Predictions of a model fitted to DFT for materials that may not exist (not simulated directly):

We ran ML-r2SCAN on Mg<sub>4</sub>O(PO<sub>4</sub>)<sub>2</sub> in P2<sub>1</sub>, monoclinic (remark: without LO-TO splitting) and found that its highest zone-center phonon is 1179 cm⁻¹.

When BaCr2Se4 in Fd-3m is calculated with ML-r2SCAN (remark: without LO-TO splitting), the highest zone-center phonon is 272 cm⁻¹.

When Li<sub>3</sub>La<sub>5</sub>Sn<sub>6</sub>Nb<sub>2</sub>O<sub>26</sub> in P2, monoclinic is calculated with ML-r2SCANh (remark: without LO-TO splitting), the highest zone-center phonon is 781 cm⁻¹.

When Cr<sub>9</sub>O<sub>14</sub> in R32, rhombohedral is calculated with ML-PBEsol+U (remark: without LO-TO splitting), the highest zone-center phonon is 698 cm⁻¹.

When Cu<sub>3</sub>AuTiTe<sub>4</sub> in P-43m, cubic is calculated with ML-r2SCAN (remark: without LO-TO splitting), the highest zone-center phonon is 272 cm⁻¹.

When BaCoPaO<sub>5</sub> in C2/c, monoclinic is calculated with ML-r2SCAN+U (remark: without LO-TO splitting), the highest zone-center phonon is 763 cm⁻¹.

We ran ML-r2SCAN+rVV10 on antimony selenobromide (SbSeBr) in P3m1, trigonal (remark: without LO-TO splitting) and found that its highest zone-center phonon is 208 cm⁻¹.

We ran ML-r2SCANh on TiTaN<sub>3</sub> in Amm2, orthorhombic (remark: without LO-TO splitting) and found that its highest zone-center phonon is 860 cm⁻¹.